Values estimated by a neural network for known or invented materials (not first-principles results):

Calculations on monoclinic BaYF5 (C2/c) with ML-r²SCAN yield a hole effective mass mh* of 7.7 m_0. Calculations on trigonal SrRuGeO6 (P312) with ML-r²SCAN yield a hole effective mass mh* of 5.3 m_0. With ML-r2SCAN+rVV10, we obtain for trigonal Rb2HIrCl6 (P-3m1) a hole effective mass mh* of 3.7 m_0. Calculations on monoclinic O11H22N2S4 (P21) with ML-r2SCAN+rVV10 yield a hole effective mass mh* of 22.4 m_0. With ML-r²SCAN, we obtain for tetragonal TlAgZn2S4 (I-42m) a hole effective mass mh* of 0.85 m_0. Calculations on tetragonal Sr2Ga6O11 (P-4) with ML-r²SCAN yield a hole effective mass mh* of 8.4 m_0. With ML-r2SCAN+U, we obtain for orthorhombic Zr2SnTaO8 (Cmmm) a hole effective mass mh* of 2.25 m_0. Calculations on Ca2CoFeO5 (Ima2) with ML-r²SCAN yield a hole effective mass mh* of 0.82 m_0. Calculations on Li2MgZnAs2 (P-4m2) with ML-r²SCAN yield a hole effective mass mh* of 0.49 m_0. Calculations on Ca2SiS4 (Pnma) with ML-r2SCAN+rVV10 yield a hole effective mass mh* of 1.77 m_0. Calculations on monoclinic Ga3O4 (C2/m) with ML-r²SCAN yield a hole effective mass mh* of 1.96 m_0. Calculations on Ba2MgAlN3 (P-1) with ML-r²SCAN yield a hole effective mass mh* of 2.09 m_0. With ML-r²SCAN, we obtain for Bi8VSb7O32 (P-1) a hole effective mass mh* of 5.2 m_0. Calculations on rhombohedral TbNaTe2 (R3m) with ML-r2SCAN, averaged at 300 K, over all directions yield a ⟨mh*⟩ of 0.56 m_0. Calculations on triclinic CsLa2Cr2Fe3O14 (P-1) with ML-r2SCAN+U yield a hole effective mass mh* of 7.6 m_0. With ML-r2SCAN, without spin-orbit coupling, averaged at 300 K, over all directions, we obtain for orthorhombic MgGeN2 (Pna21) a ⟨mh*⟩ of 1.54 m_0. Calculations on monoclinic Ba3Zn6Ge4TeO20 (C2/m) with ML-r²SCAN yield a hole effective mass mh* of 4.3 m_0. With ML-r2SCAN, averaged at 300 K, over all directions, we obtain for orthorhombic BeGa2GeN4 (C2221) a ⟨mh*⟩ of 1.03 m_0. With ML-r²SCAN, we obtain for KAsO3 (P-1) a hole effective mass mh* of 14.3 m_0. With ML-r2SCAN+U, we obtain for monoclinic AgNi(ZnO4)2 (C2/m) a hole effective mass mh* of 1.97 m_0. Calculations on monoclinic Li4(OH)3I (P21/m) with ML-r²SCAN yield a hole effective mass mh* of 5.8 m_0. Calculations on PbMn2SnO8 (Cmmm) with ML-r2SCAN+U yield a hole effective mass mh* of 1.96 m_0. Calculations on monoclinic Pt2TiSe6 (C2/m) with ML-r2SCAN+rVV10 yield a hole effective mass mh* of 0.65 m_0. Calculations on CsAsSe2 (P21/c) with ML-r2SCAN+rVV10 yield a hole effective mass mh* of 2.16 m_0. Calculations on orthorhombic C12H8CdN8 (Pmn21) with ML-r2SCAN+rVV10 yield a hole effective mass mh* of 6.8 m_0. With ML-r²SCAN, we obtain for BaLaTcN4 (P21/m) a hole effective mass mh* of 4.7 m_0. With ML-r2SCAN+rVV10, we obtain for triclinic C9H11ClP2Se (P-1) a hole effective mass mh* of 6.8 m_0. With ML-r²SCAN, we obtain for CaZrSi6S15·2H2O (C2/m) a hole effective mass mh* of 3.3 m_0. Calculations on monoclinic Ba2SrCe2ZrP6 (C2/m) with ML-r²SCAN yield a hole effective mass mh* of 0.92 m_0. With ML-r2SCAN, averaged at 300 K, over all directions, we obtain for monoclinic SrReN3 (C2/c) a ⟨mh*⟩ of 4.2 m_0. Calculations on monoclinic Cs6TlInBi2Au2Br18 (C2) with ML-r2SCAN+rVV10 yield a hole effective mass mh* of 0.85 m_0. With ML-r²SCAN, we obtain for orthorhombic BaCu3Ti4O12 (Pmm2) a hole effective mass mh* of 3.8 m_0.